Estimated by a model fitted to DFT

Q: What does ML-predicted r2SCAN give for interstitial Ta atoms with charge +1 in GaSb (zinc-blende)?
A: The energy barrier for diffusion (excluding formation) is 1.2 eV.

Task: estimate the ML-HSE06 result for the Fe_Zr-V_Zr pair carrying total charge -3 in ZrO2 (space group P42/nmc) (tetragonal).
Answer: long-range migration barrier 3.23 eV